Output of a DFT surrogate for real and hypothetical materials (not first-principles results):

ML-r2SCAN run on Mg2Sc3Mn6AlRh12 [P-3m1] finished: C13 = 107 GPa
ML-r2SCAN+rVV10 run on Au2GeSe [No. 8] finished: C13 = 39 GPa
ML-r2SCAN+rVV10 run on Y5PSe5 [No. 12] finished: C13 = 38 GPa
ML-r2SCAN run on Ti3Mo2Ge3 [Amm2] finished: C13 = 99 GPa
ML-r2SCAN+rVV10 run on Ba2TiPtSe6 [Cm] finished: C13 = 28 GPa
ML-r2SCAN run on VGeCu2 [No. 123] finished: C13 = 104 GPa
ML-r2SCAN run on Y5ZrIn6 [No. 71] finished: C13 = 42 GPa
ML-r2SCAN run on Pt6InSb [No. 187] finished: C13 = 169 GPa
ML-r2SCAN run on Ti2Zn [No. 136] finished: C13 = 75 GPa
ML-r2SCAN run on Ca4La8Zn21Si3 [No. 191] finished: C13 = 36 GPa
ML-r2SCAN run on NaZnVO4 [No. 82] finished: C13 = 35 GPa
ML-r2SCAN run on CsMn6V3Se2S10 [P1] finished: C13 = 13 GPa